Properties predicted by machine learning for materials that may not exist (not simulated directly).

Compound; Symmetry; Case; Functional; Remark; Result
Sm5Ru2; P2/m; -; ML-r2SCAN, quasi-harmonic to first order; -; r2SCAN-calculated average linear thermal expansivity at room temperature 9.0 ppm/K
P212121 BaSiO3(001) on Pnma YFeO3(100); -; -; ML-r2SCAN+rVV10 with HSE06 band edges; -; valence band discontinuity ΔEv (positive if higher in BaSiO₃) -1.16 eV
MgCd₃S₄; P-43m, No. 215; indium atom occupying a cadmium lattice site; ML-r2SCAN+rVV10 with HSE06 band edges; further charges may be stable; ε(+/0) − Ev 2.66 eV
Sr₅Hf₃O₁₃; P6₃/m, No. 176; -; ML-r²SCAN; without LO-TO splitting; maximum zone-center phonon frequency (no LO-TO splitting) 928 cm-1
interface of InₓGa₁₋ₓAs (x = 0.6875) with Al₀.₆₂₅Ga₀.₃₇₅As₀.₅Sb₀.₅, pseudomorphic on ZnTe(001); -; -; ML-HSE06+SOC; this method failed a lab check; conduction band discontinuity ΔEc (positive if higher in Al₀.₆₂₅Ga₀.₃₇₅As₀.₅Sb₀.₅) 1.12 eV
YRh₆Sn₄; P-6m2, No. 187; -; ML-r2SCAN+rVV10; -; B0 169 GPa
Sr₄FePdPt₄; P321, No. 150; -; ML-PBEsol+SOC; -; room-temperature resistivity 53 μΩ·cm
GdInO3; Pnma; -; ML-r²SCAN; -; electron band mass 0.40 m_0
Mg₂Ti₆Cd₄C₉; C2/m, No. 12; -; ML-r2SCAN+rVV10, quasi-harmonic to first order; -; r2SCAN-calculated average linear thermal expansivity at room temperature 9.7 ppm/K
MnNiSi₄; P6₂22, No. 180; -; ML-r²SCAN; -; G-modulus 116 GPa
LiZr₂N₃; Immm, No. 71; -; ML-r2SCAN, quasi-harmonic to first order; -; r2SCAN-calculated average linear thermal expansivity at room temperature 10.5 ppm/K
Y₃Al₃Ge₂; Cmcm, No. 63; (100) face; ML-r²SCAN; -; specific surface energy 1.13 J/m²
4H-SiC covered by a-Sr₀.₇Hf₀.₃O₁.₃; -; -; ML-r2SCAN with hybrid band edges; "a learned potential made the glass; this method failed a lab check"; CBO (Sr₀.₇Hf₀.₃O₁.₃ relative to 4H-SiC) -0.20 eV
amorphous Si75Ti13Sr12 oxide; -; -; ML-r²SCAN; a learned potential made the glass; ΔEf -3.00 eV/atom
In₁₂Fe₆Ge₃C; Pm, No. 6; -; ML-r²SCAN; -; G-modulus 31.3 GPa
a-Ge₀.₆₄C₀.₃₆:H (11 at.% H, density 2.428 g/cm³); -; -; ML-r2SCAN+rVV10; a learned potential made the glass; energy of formation 0.33 eV/atom